{"formula": "Cu3TaTe2Se2", "sg": "Cmm2, no. 35", "case": "(Se_Ta + Ta_Se) defect complex, charge: 0", "xc": "ML-r2SCAN+rVV10", "energy cost of swapping two nearby atoms [eV]": 4.39}
{"formula": "Sc2W", "sg": "I4/mmm, no. 139", "case": "(W_Sc + Sc_W) defect complex, charge: 0", "xc": "ML-r2SCAN", "energy cost of swapping two nearby atoms [eV]": 1.75}
{"formula": "AlPN2", "sg": "I-42d", "case": "N and P on each other's sites, charge: 0", "xc": "ML-r2SCAN", "energy cost of swapping two nearby atoms [eV]": 7.07}
{"formula": "HgGa2SiAs4", "sg": "I-4", "case": "Ga and Si on each other's sites, charge: 0", "xc": "ML-r2SCAN+rVV10", "energy cost of swapping two nearby atoms [eV]": 0.22}
{"formula": "TaGe2", "sg": "P6422, no. 181", "case": "(Ge_Ta + Ta_Ge) defect complex, charge: 0", "xc": "ML-r2SCAN", "energy cost of swapping two nearby atoms [eV]": 3.97}
{"formula": "CaGa2TeO6", "sg": "C2/c, no. 15", "case": "(Ca_Ga + Ga_Ca) defect complex, charge: 0", "xc": "ML-r2SCAN", "energy cost of swapping two nearby atoms [eV]": 1.98}
{"formula": "Ti3V", "sg": "Fm-3m, no. 225", "case": "interchange of one Ti atom and one V atom, charge: 0", "xc": "ML-r2SCAN", "energy cost of swapping two nearby atoms [eV]": 0.06}
{"formula": "Ba2GaSbO6", "sg": "I4/m, no. 87", "case": "(Ga_Sb + Sb_Ga) defect complex, charge: 0", "xc": "ML-r2SCAN", "energy cost of swapping two nearby atoms [eV]": 1.06}
{"formula": "HfAs2", "sg": "Cmcm, no. 63", "case": "(Hf_As + As_Hf) defect complex, charge: 0", "xc": "ML-r2SCAN", "energy cost of swapping two nearby atoms [eV]": 3.26}
{"formula": "Rh3S8", "sg": "R-3, no. 148", "case": "(Rh_S + S_Rh) defect complex, charge: 0", "xc": "ML-r2SCAN", "energy cost of swapping two nearby atoms [eV]": 3.89}
{"formula": "Sc2Ag", "sg": "I4/mmm, no. 139", "case": "(Ag_Sc + Sc_Ag) defect complex, charge: 0", "xc": "ML-r2SCAN", "energy cost of swapping two nearby atoms [eV]": 1.64}
{"formula": "Ba2YNbO6", "sg": "P21/c", "case": "Nb and Y on each other's sites, charge: 0", "xc": "ML-r2SCAN", "energy cost of swapping two nearby atoms [eV]": 1.56}
{"formula": "Hf15Ni2Sn8P3Pd2Pb9", "sg": "P63/mcm, no. 193", "case": "(P_Pb + Pb_P) defect complex, charge: 0", "xc": "ML-r2SCAN", "energy cost of swapping two nearby atoms [eV]": 1.11}
{"formula": "Zr2Ni3Ge", "sg": "P63/mmc, no. 194", "case": "(Ni_Ge + Ge_Ni) defect complex, charge: 0", "xc": "ML-r2SCAN", "energy cost of swapping two nearby atoms [eV]": 1.06}
{"formula": "LiInO2", "sg": "Fd-3m, no. 227", "case": "(In_Li + Li_In) defect complex, charge: 0", "xc": "ML-r2SCAN", "energy cost of swapping two nearby atoms [eV]": 1.26}
{"formula": "La2MgRbB", "sg": "P4/mmm", "case": "Rb and Mg on each other's sites, charge: 0", "xc": "ML-r2SCAN", "energy cost of swapping two nearby atoms [eV]": 1.37}